Q: What does ML-r2SCAN give for rhombohedral scandium(III) sulfide(01$\bar{1}$2) (No. 167)?
A: The ionization potential is 6.14 eV.

Task: estimate the ML model of a learned potential result for 50.4Y$_{2}$O$_{3}$–37.6SiO$_{2}$–12TiO$_{2}$ glass (mol%).
Answer: density 4.46 g/cm³

Q: What does ML-r2SCAN give for Be4Al3B3SeO12 (Cm)?
A: The mean lattice thermal conductivity with one isotope of each element at 300 K by the Boltzmann equation in r2SCAN is 35 W/(m K).

Task: estimate the ML-r2SCAN with HSE06 band edges result for a TiGa$_{3}$/6H-SiC(0001) Schottky contact (remark: this method failed a lab check).
Answer: electron barrier 0.97 eV

Task: estimate the ML-r2SCAN result for orthorhombic CoHf$_{2}$P$_{6}$Pd$_{25}$Sn$_{3}$ (No. 25).
Answer: bulk modulus 171 GPa

Task: estimate the ML-r2SCAN+rVV10 result for monoclinic K$_{2}$O$_{6}$Rb$_{2}$SeSi(011) (No. 6).
Answer: ionization potential 3.80 eV

Task: estimate the ML-r2SCAN+rVV10 result for Cs2Li2TiSe4 (C222).
Answer: hole mass 1.24 m_e

Task: estimate the ML-r2SCAN+rVV10 result for titanium(0001) bonded to dinickel silicide (210) (Co2Si structure) (remark: this method failed a lab check).
Answer: work of separation 4.67 J/m²

Q: What does ML-r2SCAN give for the a-Al$_{2}$O$_{3}$–Co$_{3}$Nb interface (remark: a learned potential made the glass)?
A: The unrelaxed work of separation is 2.09 J/m².

Q: What does ML-HSE06 give for triclinic Ga$_{2}$InS$_{4}$ (No. 1)?
A: The predicted band gap is 2.97 eV.

Q: What does ML-r2SCAN give for trigonal In$_{7}$Rh$_{12}$Ti$_{2}$ (No. 147)?
A: The predicted band gap is 0.00 eV.

Q: What does ML-r2SCAN+rVV10 give for Zr$_{31}$Te$_{20}$Ga$_{24}$Se$_{25}$ glass (remark: a learned potential made the glass)?
A: The density is 5.74 g/cm³.